* GaNiY [P-3, trigonal]: ML-DFT (r2SCAN) net magnetization 0.000 μB/atom